Estimates, from a fitted model

# ML-estimated energy gap [eV]; ML-estimated formation enthalpy [eV/atom]; ML-estimated shear modulus [GPa]; ML-estimated compression modulus [GPa]
Ag9Sb13Se24 is 0.76 -0.24 16.6 48.2
BiCaS(AsS4) is 1.75 -0.73 16.8 32.8
Ca3Sb3PbBr3O7 is 3.23 -2.1 19.9 40.4
Ba0.1Sr0.9O (barium strontium oxide) is 5.28 -3.0 54 90
Cs5Sm3Cd3Ag10Se15 is 1.62 -1.0 16.3 33.8
Sc2Mn2Se1.8S0.2O3 is 1.83 -2.4 43.1 89
InAs0.9Hg0.1 [F-43m] is 0.27 -0.24 26.7 60
aluminum monoselenide is 2.32 -1.0 18.1 30.1
CaBRu2O6Cl is 1.58 -1.9 36.0 76
TlAg2AlS4 (thallium silver aluminum sulfide) [P2_1/m] is 2.10 -0.54 16.6 51
Ca2.7Gd1.3Bi3 intermetallic is 0.23 -1.0 25.6 42.7
CsPb0.43Sn0.57I3 is 1.31 -1.1 7.4 14.7
VSn3O5F is 2.12 -2.0 23.4 38.4
RbSb3O8 is 3.35 -1.7 51 98
Cd2Re2N7 (cadmium rhenium nitride) is 1.92 0.21 41.8 95
MgTa2S6 (magnesium tantalum sulfide) is 1.23 -1.2 27.2 46.4
La2Mo0.93W0.07O6 is 3.57 -3.1 42.6 96
SeBr2O is 3.36 -0.39 5.4 9.1
Sr2NiOsO6 (strontium nickel osmium oxide) is 0.62 -2.1 47.3 163
KTiVO5 (potassium titanium vanadium oxide) is 2.42 -2.8 39.8 71
Ba2GeSe2S2 is 2.67 -1.7 16.6 32.2
CsPbI1.24Br1.76 is 2.21 -1.3 7.1 13.8
GeP0.9Sb0.1 is 0.92 -0.09 30.9 41.8
In0.31Ga0.69CuSe2 (indium gallium copper selenide) is 1.39 -0.55 26.7 63
Ge0.11Sn0.89S is 1.21 -0.48 19.0 33.2
Ca0.03Sr0.97PtP2O8 is 2.47 -2.3 40.9 71
Eu3MnAl2S8 (europium manganese aluminum sulfide) is 1.81 -1.8 25.1 58
MgSn0.25Ge0.75As2 is 1.35 -0.35 26.8 62
Ba4Fe2S4O5 is 1.51 -2.2 25.9 56
Sr2MnO3 (strontium manganese oxide) is 2.69 -2.7 60 101
Ge0.8Pb0.2Se is 0.92 -0.33 15.4 35.9
CuSn0.2Si0.8O3 is 3.18 -2.1 41.1 81